Estimates, from a fitted model

Each compound, then its ML-estimated refractive index
O₈Sn₂Sr₂Ti 1.99
FeN₃OSr₄ 2.40
Ni₃O₁₁SeW₂ 2.18
BaMg2Fe2N4 2.98
FGdTe 2.86
Lu₀.₃₇Pr₀.₆₃VO₄ 2.02
silver chloroplatinate 2.22
CuO₈P₂Zn₂ 1.72